Machine-learning estimates, not calculations

| Compound | Symmetry | Case | Theory | Binding energy E$_{b}$ for (La$_{\mathrm{In}}$-V$_{\mathrm{In}}$)$^{•}$ from La$_{\mathrm{In}}^{•}$ + V$_{\mathrm{In}}^{×}$ (> 0 is attractive) [eV] |
|---|---|---|---|---|
| indium gallium zinc oxide (InGaZnO$_{4}$) | P2/m | complex of La on the In site and an In monovacancy, ordered alloy phase | estimated HSE06 | 1.19 |